Estimated by a model fitted to DFT

Task: estimate the ML-estimated r²SCAN+rVV10 result for a film of TiSi2(001) (Fddd) on Te2O5(001) (P21) (remark: this method failed a lab check: work of separation).
Answer: work of separation 2 J m-2

Task: estimate the ML-estimated r²SCAN+rVV10 result for a film of Au(100) (Fm-3m) on NiS(10-11) (R3m).
Answer: work of separation 1.5 J m-2

Task: estimate the ML-estimated r²SCAN+rVV10 result for a film of Ta2B(001) (I4/mcm) on CuI(110) (F-43m) (remark: this method failed a lab check: work of separation).
Answer: work of separation 1.7 J m-2

Q: What does ML-estimated r²SCAN+rVV10 give for a film of ZrB12(111) (Fm-3m) on La(100) (Fm-3m)?
A: The work of separation is 4.1 J m-2.

Q: What does ML-estimated r²SCAN+rVV10 give for a film of LuMg(110) (Pm-3m) on Ba3SiO5(112) (I4/mcm) (remark: this method failed a lab check: work of separation)?
A: The work of separation is 0.7 J m-2.

Q: What does ML-estimated r²SCAN+rVV10 give for a film of SrAu2O4(112) (I41/a) on ScAuSn(110) (F-43m)?
A: The work of separation is 3.4 J m-2.

Q: What does ML-estimated r²SCAN+rVV10 give for a film of AlP(111)B (F-43m) on CaI2(0001) (P-3m1)?
A: The work of separation is 0.2 J m-2.

Task: estimate the ML-estimated r²SCAN+rVV10 result for a film of YGe3(010) (Cmcm) on SrPd5(10-10) (P6/mmm).
Answer: work of separation 3.6 J m-2

Task: estimate the ML-estimated r²SCAN+rVV10 result for a film of VB2(10-12) (P6/mmm) on Ti3AlN(110) (Pm-3m).
Answer: work of separation 5.1 J m-2

Task: estimate the ML-estimated r²SCAN+rVV10 result for a film of Nb5N6(0001) (P63/mcm) on CoGa3(111) (P42/mnm).
Answer: work of separation 2.5 J m-2

Task: estimate the ML-estimated r²SCAN+rVV10 result for I41md TaP(101) on Fm-3m DyH2(111).
Answer: work of separation 2.5 J m-2

Q: What does ML-estimated r²SCAN+rVV10 give for a film of Sc2C(0001) (P-3m1) on Al(100) (Fm-3m)?
A: The work of separation is 2.9 J m-2.